Rough figures, taken from calculations and perturbed at random

We ran approximate HSE06 hybrid DFT on a nearest-neighbor C_Si–O_C pair in 4H-SiC and found that its binding energy (positive if they attract) (Fermi level at the valence band's top) is 1.58 eV. We ran approximate HSE06 hybrid DFT on a nearest-neighbor F_O–F_O pair in tetragonal GeO2 and found that its binding energy (positive if they attract) (F_O(+1) + F_O(+1) → F_O–F_O(+2)) is -0.52 eV. When a nearest-neighbor B_Si–La_Hf pair in HfSiO4 (I4_1/amd, no. 141) is calculated with approximate HSE06 hybrid DFT, the binding energy (positive if they attract) (between neutral defects) is 1.77 eV. When a nearest-neighbor C_As–Si_Ga pair in CuAu-I ordered In0.5Ga0.5As (P-4m2, no. 115) (alloy in an ordered configuration) is calculated with approximate HSE06 hybrid DFT (remark: C_As–Si_Ga(0) can rearrange into a lower defect), the binding energy (positive if they attract) (Fermi level at the conduction band's bottom) is 0.8 eV. We ran approximate HSE06 hybrid DFT on a nearest-neighbor Al_La–Y_La pair in hexagonal La2O3 (P-3m1, no. 164) (remark: the host may rearrange around Al_La–Y_La(+1)) and found that its binding energy (positive if they attract) (Al_La(+1) + Y_La(0) → Al_La–Y_La(+1)) is 0.36 eV. We ran approximate HSE06 hybrid DFT on a nearest-neighbor C_Si–C_Si pair in diamond cubic Si (Fd-3m, no. 227) and found that its binding energy (positive if they attract) (between neutral defects) is -1.66 eV. When a nearest-neighbor C_O–S_O pair in baddeleyite-type HfO2 is calculated with approximate HSE06 hybrid DFT (remark: a level of C_O–S_O may be missing), the binding energy (positive if they attract) (C_O(0) + S_O(0) → C_O–S_O(0)) is 2.13 eV. When a nearest-neighbor S_Ge–H_i pair in diamond-cubic Ge (Fd-3m, no. 227) is calculated with approximate HSE06 hybrid DFT, the binding energy (positive if they attract) (between neutral defects) is 2.23 eV. When a nearest-neighbor C_i–H_i pair in C (Fd-3m, no. 227) is calculated with approximate HSE06 hybrid DFT, the binding energy (positive if they attract) (Fermi level at mid-gap) is 4.05 eV. When a nearest-neighbor Ca_Al–Y_Al pair in alpha-Al2O3 (R-3c, no. 167) is calculated with approximate HSE06 hybrid DFT, the binding energy (positive if they attract) (Fermi level at the valence band's top) is -0.55 eV. When P on Te's site next to a vacancy of Te in ZnTe (F-43m) is calculated with approximate HSE06 hybrid DFT (remark: the host may rearrange around P_Te–v_Te(-1); P_Te–v_Te can rearrange into a lower defect; v_Te can rearrange into a lower defect), the binding energy (positive if they attract) (P_Te(-1) + v_Te(0) → P_Te–v_Te(-1)) is 0.47 eV. We ran approximate HSE06 hybrid DFT on a nearest-neighbor Hf_Ga–Hf_Ga pair in monoclinic Ga2O3 and found that its binding energy (positive if they attract) (Hf_Ga(+1) + Hf_Ga(+1) → Hf_Ga–Hf_Ga(+2)) is -0.98 eV. When a nearest-neighbor Se_P–Zn_In pair in cubic InP (F-43m, no. 216) is calculated with approximate HSE06 hybrid DFT, the binding energy (positive if they attract) (between neutral defects) is 2.26 eV. We ran approximate HSE06 hybrid DFT on Ag on Zn's site next to Mg on Zn's site in wurtzite ZnO (P63mc) and found that its binding energy (positive if they attract) (Fermi level at mid-gap) is 0.15 eV. When B on Ga's site next to Ge on Ga's site in wurtzite GaN (P63mc) is calculated with approximate HSE06 hybrid DFT, the binding energy (positive if they attract) (Fermi level at mid-gap) is -0.43 eV. We ran approximate HSE06 hybrid DFT on Si on In's site next to Zr on In's site in bixbyite In2O3 (Ia-3) and found that its binding energy (positive if they attract) (between neutral defects) is -0.16 eV. We ran approximate HSE06 hybrid DFT on a nearest-neighbor Ga_Zn–Sn_In pair in InGaZnO4 (P2/m, no. 10) (alloy in an ordered configuration) and found that its binding energy (positive if they attract) (Fermi level at the conduction band's bottom) is -0.27 eV. When a vacancy of S next to a vacancy of Zn in zinc-blende ZnS (F-43m) is calculated with approximate HSE06 hybrid DFT, the binding energy (positive if they attract) (between neutral defects) is 4.32 eV. When a nearest-neighbor As_Si–V_Si pair in zinc blende Si0.5Ge0.5 (alloy in an ordered configuration) is calculated with approximate HSE06 hybrid DFT (remark: As_Si–v_Si(-1) can rearrange into a lower defect), the binding energy (positive if they attract) (Fermi level at mid-gap) is 0.12 eV. We ran approximate HSE06 hybrid DFT on a nearest-neighbor V_Mg–V_Mg pair in MgO (Fm-3m, no. 225) (remark: v_Mg–v_Mg(-4) may not be converged) and found that its binding energy (positive if they attract) (Fermi level at the conduction band's bottom) is -2.2 eV. When Mo on W's site next to interstitial H in 2H-WSe2 (P63/mmc) is calculated with approximate HSE06 hybrid DFT, the binding energy (positive if they attract) (between neutral defects) is -0.04 eV. When a nearest-neighbor H_i–O_i pair in beta-Si3N4 (P6_3/m, no. 176) is calculated with approximate HSE06 hybrid DFT, the binding energy (positive if they attract) (between neutral defects) is 3.07 eV. We ran approximate HSE06 hybrid DFT on Ca on Zr's site next to F on O's site in monoclinic ZrO2 (P21/c) (remark: the host may rearrange around Ca_Zr–F_O(+1); the host may rearrange around Ca_Zr(0)) and found that its binding energy (positive if they attract) (Fermi level at the host's own trapped hole's level) is 1.1 eV. When P on Te's site next to a vacancy of Cd in zinc-blende CdTe (F-43m) is calculated with approximate HSE06 hybrid DFT (remark: the host may rearrange around P_Te–v_Cd(0); P_Te–v_Cd can rearrange into a lower defect), the binding energy (positive if they attract) (between neutral defects) is 0.56 eV.